To the reader: each result here is what a machine-learned model estimates the named functional would give, not a calculation or measurement. Some random noise has been added.

Checked the ML-DFT (r2SCAN) relaxed work of separation for the interface between W(110) and MoN(10-11) containing 1.2e15 atoms/cm² of N (remark: not checked against measurements) and got 2.4 J m⁻².
ML-DFT (r2SCAN) predicts the interface segregation energy for an interstitial Mo atom at the interface between Mo<sub>3</sub>Si and Si(110) (remark: an idealized interface) to be -2.5 eV.
The ML-DFT (r2SCAN) number for the best-site segregation energy of Be on the Si sublattice at the interface between Ba (bcc) and Si(001) (remark: an idealized interface) is about -1.39 eV.
Applied to Br on N's site next to Sb on B's site in h-BN (P63/mmc), ML-hybrid DFT (HSE06) gives the pair binding energy for neutral pair from neutral constituents (isolated defects minus complex) as about 4.0 eV.
For the total neutral-cluster binding energy for the dopant-decorated vacancy BS2V in diamond cubic Si (Fd-3m), the ML-hybrid DFT (HSE06) value is 6.09 eV.
ML-r²SCAN+rVV10 puts the relaxed interfacial work of separation for K(110) on GaN(10-10) with 11.7 atoms/nm² of S between them (remark: this method failed its lab check) at about 0.3 J m⁻².
As for Mg on Sr's site next to interstitial Fe in tetragonal SrTiO3 (I4/mcm), the pair binding energy for neutral pair from neutral constituents (positive if bound) with ML-hybrid DFT (HSE06) comes out at about 2.2 eV.
Question: For the Co–F complex (Co_i–F_i) in rutile titania, what is the pair binding energy (neutral defects, > 0 is attractive) in ML-hybrid DFT (HSE06)? Answer: about 3.5 eV.
Note on Pt(111) on CaF<sub>2</sub>(111) with 10.1 atoms of H per square nanometre between them (remark: this method failed a lab check: a work of adhesion's change between two substrates): work of adhesion (energy per area to part the interface into relaxed surfaces, leaving the impurity where the energy is lower) with ML-r²SCAN+rVV10 is about 0.46 J m⁻².
Estimated relaxed work of separation (cost per unit area of detaching the film, with the impurity on the more favourable face) for the TiN(001)/Nb<sub>2</sub>O<sub>5</sub>(111) junction incorporating F at 7.9 atoms per nm² (remark: this method failed a lab check: a work of adhesion's change between two substrates) (ML-r²SCAN+rVV10): about 0.85 J m⁻².
